Surrogate-model predictions for materials that may not exist (not simulated directly):

ML-r2SCAN predicts that Cs2XeO6 (Fm-3m) has a bulk modulus of 19.0 GPa.

ML-r²SCAN, quasi-harmonic to first order predicts that Sr3BiO5 (P21/c) has a mean linear thermal expansion at 300 K by r2SCAN of 11.5 10⁻⁶/K.

ML-r2SCAN gives Y5InSn2 (Pmmn) a plasma frequency of 1.76 eV.

ML-HSE06 predicts that the BaZn3O4 (101) surface (I4/mcm) (from the bulk band edges) has an ionization potential of 5.34 eV.

ML-r²SCAN+rVV10 gives SiAlOxNy glass (Si:Al = 69:31, O:N = 65:35) (remark: a learned potential made the glass) a Young's modulus of 147 GPa.

ML-r²SCAN+rVV10 predicts that cubic Sr3SnO (100) on top of tetragonal germanium dioxide (100) (remark: this method failed a lab check) has a work of separation of 1.91 J/m².

ML-r²SCAN+rVV10 with HSE06 band edges gives a vacancy on the indium sublattice (V(In)) in Zn3In2Se6 (R3) (remark: further charges may be stable) a transition level above valence band (+1/0) of 0.50 eV.

ML-r²SCAN+rVV10 with HSE06 band edges predicts that Sn(100) on YAlO3(010) (orthorhombic perovskite structure) has an electron barrier of 3.80 eV.

ML-r²SCAN with hybrid band edges gives a-TaYO4/silicon (remark: a learned potential made the glass; this method failed a lab check) an electron barrier of 1.15 eV.

ML-r²SCAN+rVV10 gives a neutral vacancy on the phosphorus sublattice (V(P)) in LiSiPS (Pca21) (P-rich regime) a defect formation energy of 3.21 eV.

ML-r²SCAN+rVV10 gives MgNiGe4Se9 (P-1) a bulk modulus of 27.1 GPa.

ML-r²SCAN with HSE06 band edges predicts that Ag on V's site in ZnV2O6 (Pbcn) (in the growth that favours it most) (remark: further charges may be stable) has a formation energy with Fermi level in mid gap of 4.17 eV.

ML-r2SCAN gives KVAg3F15 (P312) a mean electron mass of 7.3 electron masses.

ML-r²SCAN+rVV10 gives bilayer CuI2 (remark: this method failed a lab check) a work of separation of 0.241 J/m².

ML-r²SCAN+D3 predicts that Ge0.57Se0.43 glass (remark: a learned potential made the glass) has a formation energy of -0.07 eV/atom.

an ML model of a dielectric-dependent hybrid + spin-orbit coupling gives a bismuth scandate/potassium niobate heterostructure, strained to LSAT (001) (remark: this method failed a lab check) a hole barrier from the first layer into the second of 1.00 eV.

ML-r2SCAN predicts that Sr2La4Ni3C6 (I4mm) has a shear modulus of 29.5 GPa.

ML-r2SCAN predicts that a neutral Ga vacancy in Cr5Ga2C3 (C2/c) (Ga-rich) has a defect formation energy of 1.73 eV.

ML-r2SCAN predicts that Y4BiAs3 (P63/mmc) has a mean linear thermal expansion at 300 K of 10.3 ppm/K.

ML-r²SCAN with HSE06 band edges gives a vacancy on the silver sublattice (V(Ag)) in AgInSiBr4 (I-4) (remark: further charges may be stable) a transition level above valence band (0/-1) of 0.65 eV.

ML-r²SCAN with hybrid band edges predicts that a-Si0.9Dy0.1O1.42N0.35/Si3Ge (remark: a learned potential made the glass; this method failed a lab check; 4f levels left out) has an electron barrier of 2.77 eV.

ML-r2SCAN gives Ca2Co3CrS8 (R-3m) (absolute temperature 300 K) an isotopically pure lattice thermal conductivity of 7.7 W/(m K).

ML-r²SCAN+rVV10 gives the Bi–Zr antisite pair in ScZr2Bi (Cmcm) (charge: 0) an energy to exchange two nearby atoms of 2.11 eV.

ML-r2SCAN predicts that a neutral vacancy on the vanadium sublattice (v(V)) in VNi2 (Immm) (V-rich regime) has a defect formation energy of 2.96 eV.